All results below come from a machine-learned surrogate that estimates what the named method would give; none is a calculation or measurement. Some random noise has been added.

Entry for the (Co$_\text{Ge}$ + Ta$_\text{i}$) complex in zinc blende Si$_{0.5}$Ge$_{0.5}$ (an ordered alloy): ML-hybrid DFT (HSE06) binding energy of the complex for neutral defects (energy cost of separating the pair) = 2.09 eV.
The binding energy (positive = bound) for neutral defects for interstitial Li neighboring interstitial Pd in Si-I, according to ML-hybrid DFT (HSE06), is 1.0 eV.
The ML-hybrid DFT (HSE06) total neutral-cluster binding energy for a vacant site bordered by one In and one C in substitutional positions in Si is 2.40 eV.
Within the ML-hybrid DFT (HSE06) approximation, the binding energy (positive if they attract) (between neutral defects) for the complex formed by a Co interstitial defect and a Ni interstitial defect in zinc blende Si₀.₅Ge₀.₅ (compositionally ordered alloy) takes the value 1.01 eV.
Result for F on Si's site next to Y on Si's site in diamond cubic Si (Fd-3m), ML-hybrid DFT (HSE06) level, binding energy (positive if they attract) (between neutral defects): 4.15 eV.
Note that the ML-hybrid DFT (HSE06) total cluster binding energy for a complex of one vacancy and two C and two Al on adjoining lattice sites in silicon (remark: all defects neutral) is about 2.4 eV.
The predicted binding energy Eb (isolated defects minus complex) for neutral pair from neutral constituents for a nearest-neighbor La(Ge)–Cr(Si) pair in zinc-blende Si0.5Ge0.5 (F-43m, an ordered alloy), using ML-hybrid DFT (HSE06), is about 2.2 eV.
For the binding energy of the added interstitial for the Ag_i defect trapped by a vacant site bordered by four Al in substitutional positions in diamond cubic Si (Fd3̄m) (remark: all defects neutral), the ML-hybrid DFT (HSE06) value is 2.8 eV.
The table lists the ML-hybrid DFT (HSE06) binding energy (positive if they attract) (between neutral defects) for an interstitial tungsten atom neighboring an interstitial gold atom in diamond cubic silicon (Fd$\bar{3}$m) as 0.8 eV.
The ML-hybrid DFT (HSE06) prediction for the binding energy of the complex (energy cost of separating the pair) for neutral pair from neutral constituents of the Sr$_{Si}$–Zn$_{Si}$ pair in zinc-blende Si$_{0.5}$Ge$_{0.5}$ (F-43m, no. 216, an ordered alloy) is 0.73 eV.
